Approximate values: calculated results with some random noise added.

Turning to arsenic substituted for nitrogen at the interface of In0.25Ga0.75N grown on GaN(0001) (2.85×10¹⁴ cm⁻²), the approximate r²SCAN segregation energy (from the interior of GaN) amounts to -0.53 eV.
With the approximate HSE06 functional, the segregation energy (from the interior of Si) for indium occupying the silicon site at the interface of GaP grown on (001)-oriented silicon (1.69×10¹⁴ cm⁻²) works out to -0.9 eV.
The segregation energy (from the interior of In0.5Ga0.5P) for Mn in place of Ga or In at the interface of In0.5Ga0.5P on GaAs(001) (1.56×10¹⁴ per cm²), according to approximate HSE06, is about -0.09 eV.
For the segregation energy (from the interior of In0.5Al0.5As) for the Sc-on-Al or Sc-on-In substitutional defect at the interface of In0.5Al0.5As on (001) InP (1.43×10¹⁴ cm⁻²), the approximate r²SCAN value is about -0.16 eV.
This section concerns antimony occupying germanium or silicon sites at the interface of silicon grown on (001)-oriented Si0.75Ge0.25 (1.66×10¹⁴ cm⁻²) (remark: the alloy is an ordered stand-in), whose segregation energy (from the interior of Si0.75Ge0.25) in approximate r²SCAN is 0.0 eV.
We report the approximate r²SCAN segregation energy (from the interior of Si0.5Ge0.5) for Ga replacing Ge or Si at the interface between Si0.5Ge0.5 and the Si(111) substrate (0.65×10¹⁴ cm⁻²) (remark: the alloy is an ordered stand-in) as 0.11 eV.
Entry for O in place of As at the interface of AlAs on GaAs(001) (1.56×10¹⁴ per cm²) (remark: a nearly equal site gives another shift): approximate r²SCAN segregation energy (from the interior of GaAs) = about -1.0 eV.
Within the approximate r²SCAN approximation, the segregation energy (from the interior of Si) for P incorporated on Ge or Si sites at the boundary between the Ge layer and the underlying Si(001) (1.69×10¹⁴ cm⁻²) takes the value about 0.0 eV.
With the approximate HSE06 functional, the segregation energy (from the interior of GaSb) for Mg in place of Ga at the interface of InAs on GaSb(001) (1.33×10¹⁴ per cm²) works out to about -0.1 eV.
Result for interstitial Cu at the Ge/Si(001) interface (0.84×10¹⁴ cm⁻²) (remark: another sort of site lies lower), approximate r²SCAN level, segregation energy (from the interior of Si): 0.1 eV.
For phosphorus substituted for nitrogen at the interface of AlN grown on GaN(0001) (2.85×10¹⁴ cm⁻²), we find the approximate r²SCAN segregation energy (from the interior of GaN) to be about 0.00 eV.
Density functional theory with approximate r²SCAN puts the segregation energy (from the interior of In0.5Ga0.5As) for interstitial H at the In0.5Ga0.5As/InP(001) interface (1.43×10¹⁴ cm⁻²) at about -0.05 eV.
Approximate r²SCAN puts the segregation energy (from the interior of Ge) for substitutional P on Ge or Si sites at the Si0.5Ge0.5/Ge(001) interface (0.78×10¹⁴ cm⁻²) (remark: the alloy is an ordered stand-in) at about -0.2 eV.
Entry for the copper interstitial defect at the interface formed by GaAs on the (001) face of germanium (1.55×10¹⁴ cm⁻²) (remark: another sort of site lies lower): approximate HSE06 segregation energy (from the interior of GaAs) = -0.3 eV.
